Output of a DFT surrogate for materials that may not exist

[ML-r2SCAN+rVV10 with HSE06 band edges] Fm-3m LaMg3(111) on P6/mmm Li3N(10-10) (remark: this method failed a lab check): E_c − E_F at the interface = 0.00 eV